Estimated by a model fitted to DFT

## ZrW$_2$ (111) (Fd$\bar{3}$m)/Mo$_2$C (010) (Pbcn) interface
surrogate r2SCAN+rVV10 results
work of separation per unit area: 5.4 J m⁻²

## Li$_2$CN$_2$ (101) (I4/mmm)/RhF$_3$ (01$\bar{1}$2) (R$\bar{3}$c) interface
surrogate r2SCAN+rVV10 results
work of separation per unit area: 1.4 J m⁻²

## Ru$_7$B$_3$ (0001) (P6$_3$mc)/TlCl (100) (Pm$\bar{3}$m) interface
surrogate r2SCAN+rVV10 results
remark: this method failed a lab check: work of separation
work of separation per unit area: 1.2 J m⁻²

## Fd-3m ZnAl2O4(111) on R3m MoS2(0001)
surrogate r2SCAN+rVV10 results
work of separation per unit area: 1 J m⁻²

## ZnGa$_2$O$_4$ (100) (Fd$\bar{3}$m)/SrO (100) (Fm$\bar{3}$m) interface
surrogate r2SCAN+rVV10 results
work of separation per unit area: 1.2 J m⁻²

## NiAs (10$\bar{1}$1) (P6$_3$/mmc)/CoPt (101) (P4/mmm) interface
surrogate r2SCAN+rVV10 results
work of separation per unit area: 2.9 J m⁻²

## CuAu (101) (P4/mmm)/TaNi$_3$ (010) (Pmmn) interface
surrogate r2SCAN+rVV10 results
work of separation per unit area: 3.5 J m⁻²

## Mg$_2$GeO$_4$ (110) (Fd$\bar{3}$m)/CaZrO$_3$ (100) (Pnma) interface
surrogate r2SCAN+rVV10 results
work of separation per unit area: 3.3 J m⁻²